Values estimated by a neural network for possibly hypothetical materials (not first-principles results)

a-Sb$_{23}$Ge$_{4}$S$_{73}$
functional: ML-r²SCAN
remark: a learned potential made the glass
static dielectric constant: 12.7

SrSn$_{2}$ (I4$_{1}$/amd), (105) face
functional: ML-r²SCAN
work function: 3.49 eV

Zn$_{2}$CO$_{4}$ (R$\bar{3}$)
functional: ML-r2SCAN+rVV10, averaged at 300 K
mean hole mass: 5.2 mₑ

fluorite-type CoSi$_{2}$ (110) with an Os (0001) overlayer
functional: ML-r2SCAN+rVV10
remark: this method failed a lab check
work of separation: 4.78 J/m²

single-layer PtS$_{2}$ supported on 1T-TaS$_{2}$
functional: ML-r2SCAN+rVV10 with HSE06 band edges
remark: this method failed a lab check
electron barrier: 0.96 eV

MgBeSe$_{2}$ (R3m)
functional: ML-r2SCAN+rVV10
hole mass: 0.84 m_e

a-Si$_{49}$C$_{40}$N$_{11}$ (2.024 g/cc)
functional: ML-r2SCAN+rVV10
remark: a learned potential made the glass
Young's modulus: 131 GPa

Pd$_{6}$In$_{2}$Bi (P$\bar{6}$2m), point defect V$_{Pd}$[0], Pd-rich growth conditions
functional: ML-r²SCAN
formation energy: 0.55 eV

Y2MgAs2Te (P4/nmm)
functional: ML-r²SCAN
plasma frequency: 2.01 eV

LiMgZnAlS4 (Pc), Zn vacancy
functional: ML-HSE06
remark: further charges may be stable
transition level above valence band (0/-1): 1.39 eV

Mg$_{8}$Zn$_{3}$O$_{11}$ (R$\bar{3}$m)
functional: ML-r2SCAN+U
remark: without LO-TO splitting
highest zone-center phonon: 642 cm-1

Zr$_{5}$Sc$_{2}$Ta$_{6}$Re$_{3}$Ni$_{4}$ (R3m), (01$\bar{1}$8) face
functional: ML-PBEsol
surface energy: 2.47 J/m2

P63mc MoN(10-10) on Pm-3m RbGeI3(100)
functional: ML-r2SCAN+rVV10 with HSE06 band edges
remark: this method failed a lab check
electron barrier: 0.55 eV

bilayer CrPS$_{3}$
functional: ML-r2SCAN+rVV10
remark: this method failed a lab check
work of separation: 0.270 J/m²

Y$_{2}$Au/ZnS (110) Schottky junction
functional: ML-r²SCAN
interface energy: -2.17 J/m²

Sc$_{2}$PdBi (P$\bar{3}$m1)
functional: ML-r²SCAN
shear modulus: 23.7 GPa